Output of a DFT surrogate for known or invented materials (not calculations):

[ML-r²SCAN+rVV10 with HSE06 band edges] Cu2WS4(001)/Sb2Se3(100) heterostructure: valence offset (film less substrate) = -0.89 eV
[ML-r²SCAN+rVV10 with HSE06 band edges] Fm-3m HgF2(111) on Pmn21 Cu2CdSiS4(010): valence offset (film less substrate) = -1.99 eV
[ML-r²SCAN+rVV10 with HSE06 band edges] CdTe(110)/MoSe2(0001) heterostructure: valence offset (film less substrate) = -0.14 eV
[ML-r²SCAN+rVV10 with HSE06 band edges] Na2S(111)/Bi12SiO20(110) heterostructure: valence offset (film less substrate) = 0.42 eV
[ML-r²SCAN+rVV10 with HSE06 band edges] SrP(10-10)/TiO2(112) [I4_1/amd] heterostructure: valence offset (film less substrate) = 3.11 eV
[ML-r²SCAN+rVV10 with HSE06 band edges] P21/c GeS2(001) on Pm-3m SrZrO3(110): valence offset (film less substrate) = -0.12 eV
[ML-r²SCAN+rVV10 with HSE06 band edges] Th3N4(0001)/Ga2AsP(100) [zincblende (110)] heterostructure: valence offset (film less substrate) = -0.72 eV
[ML-r²SCAN+rVV10 with HSE06 band edges] R3m BaTiO3(11-20) on Pnma BaSi2O5(100): valence offset (film less substrate) = 0.46 eV
[ML-r²SCAN+rVV10 with HSE06 band edges] Ag2O(110)/Ga2Te5(121) heterostructure, lattice match 2: valence offset (film less substrate) = -0.14 eV
[ML-r²SCAN+rVV10 with HSE06 band edges] R-3m KErS2(10-14) on P63/mmc WSe2(0001) (remark: 4f levels left out): valence offset (film less substrate) = -0.36 eV
[ML-r²SCAN+rVV10 with HSE06 band edges] Immm Na2PtO2(001) on R-3m Bi2Te2Se(0001): valence offset (film less substrate) = 0.39 eV
[ML-r²SCAN+rVV10 with HSE06 band edges] Ia-3 Sc2O3(110) on Pbam Bi2Al4O9(100): valence offset (film less substrate) = -0.43 eV
[ML-r²SCAN+rVV10 with HSE06 band edges] P3121 BeF2(10-11) on Fm-3m Rb2Te(111): valence offset (film less substrate) = -7.25 eV
[ML-r²SCAN+rVV10 with HSE06 band edges] CaH2(011)/TaBO4(110) heterostructure: valence offset (film less substrate) = 2.33 eV
[ML-r²SCAN+rVV10 with HSE06 band edges] PbCl2(100)/KAs(001) heterostructure: valence offset (film less substrate) = -3.31 eV
[ML-r²SCAN+rVV10 with HSE06 band edges] P42/mnm MgF2(100) on I4/mmm Ba2ZnN2(001): valence offset (film less substrate) = -7.25 eV
[ML-r²SCAN+rVV10 with HSE06 band edges] I41/a CaZnF4(001) on P42/nmc ZrO2(100): valence offset (film less substrate) = -2.52 eV
[ML-r²SCAN+rVV10 with HSE06 band edges] CdCl2(0001)/K2PtCl6(100) heterostructure: valence offset (film less substrate) = -2.39 eV
[ML-r²SCAN+rVV10 with HSE06 band edges] SrS(100)/Sc2O3(100) heterostructure, lattice match 2: valence offset (film less substrate) = 1.72 eV
[ML-r²SCAN+rVV10 with HSE06 band edges] hexagonal Si3N4(11-20)/orthorhombic BaTiO3(100) heterostructure: valence offset (film less substrate) = 0.91 eV
[ML-r²SCAN+rVV10 with HSE06 band edges] Sr3Ti2O7(001)/BiOI(001) heterostructure, lattice match 2: valence offset (film less substrate) = 1.62 eV
[ML-r²SCAN+rVV10 with HSE06 band edges] La2O2Se(0001)/FeSe2(010) heterostructure, lattice match 2: valence offset (film less substrate) = -0.28 eV
[ML-r²SCAN+rVV10 with HSE06 band edges] Pnnm CaBr2(100) on Fm-3m CaSe(100): valence offset (film less substrate) = -2.14 eV
[ML-r²SCAN+rVV10 with HSE06 band edges] Fm-3m ZrO2(111) on I-42d CuGaSe2(101), fit 2: valence offset (film less substrate) = -2.94 eV
[ML-r²SCAN+rVV10 with HSE06 band edges] R-3m KLaTe2(11-20) on R3m BaTiO3(11-20): valence offset (film less substrate) = 2.68 eV
[ML-r²SCAN+rVV10 with HSE06 band edges] InSe(0001) [P-6m2]/BP(110) heterostructure: valence offset (film less substrate) = 0.27 eV
[ML-r²SCAN+rVV10 with HSE06 band edges] GaAs(100)/TiNiSn(110) heterostructure: valence offset (film less substrate) = 0.04 eV
[ML-r²SCAN+rVV10 with HSE06 band edges] Nb2O5(111)/Lu2Si2O7(010) heterostructure: valence offset (film less substrate) = -0.56 eV
[ML-r²SCAN+rVV10 with HSE06 band edges] LaBr3(10-11)/RuSi(110) heterostructure: valence offset (film less substrate) = -2.38 eV
[ML-r²SCAN+rVV10 with HSE06 band edges] Rb2PtCl6(111)/TaBO4(110) heterostructure: valence offset (film less substrate) = 1.79 eV
[ML-r²SCAN+rVV10 with HSE06 band edges] MoSe2(0001)/PrNbO4(110) heterostructure, lattice match 2 (remark: 4f levels left out): valence offset (film less substrate) = 0.81 eV
[ML-r²SCAN+rVV10 with HSE06 band edges] InGaO3(0001)/Cu2O(110) heterostructure: valence offset (film less substrate) = -2.84 eV